These calculated values have been blurred a little, so none is exact.

Property: upper bound on the 3D migration barrier; system: Va_Ga-mediated Sn_Ga diffusion in GaN (q=-2); approximate DFT (r2SCAN) value: 2.53 eV.
Approximate r2SCAN (VASP, on a learned potential's structure, cutoff ev: 450, mesh ang: 32, semicore: True) E_seg per defect for a (20-21) grain boundary in ruthenium doped interstitially with oxygen at position 2: about -0.88 eV.
According to approximate HSE06 + SOC, the hole barrier from the first layer into the second layer for the Al0.75Ga0.25As/GaAs0.9375Sb0.0625 heterojunction, strained to GaAs (001) equals -0.45 eV.
Here the (-4/-2) CTL below the CBM for the Va_Si-Ge_Si complex in alpha-quartz O2Si (P3221, No. 154) (remark: Ge_Si–v_Si(-2) can rearrange into a lower defect; Ge_Si–v_Si(-2) may not be converged; Ge_Si–v_Si(-4) has rearranged away from the named sites; Ge_Si–v_Si(-4) may not be converged; Ge_Si–v_Si can rearrange into a lower defect) is given by approximate hybrid DFT (HSE06) as 2.42 eV.
For reference, the approximate DFT (r2SCAN) complex binding energy (isolated defects minus complex) for N_O^+1 + Y_Ge^0 → (N_O-Y_Ge)^+1 for the Y_Ge-N_O complex in alpha-quartz GeO2 (remark: N_O–Y_Ge can rearrange into a lower defect; the host may rearrange around N_O–Y_Ge(+1); Y_Ge can rearrange into a lower defect) is about 2.24 eV.
Approximate hybrid DFT (HSE06) | the F_i-Li_Ga complex in GaN (remark: Li_Ga–F_i can rearrange into a lower defect; F_i can rearrange into a lower defect) | complex binding energy (isolated defects minus complex) for E_F = E_v + E_g/2 | about 0.84 eV
System: cobalt diffusing interstitially in 3C-CSi (q=0, unpaired electrons: 1); functional: approximate hybrid DFT (HSE06); ΔE_m for 3D migration: 2.38 eV.
Note that the approximate r2SCAN+rVV10 unrelaxed W_sep for 1L SnS/graphite is 0.4 J m⁻².
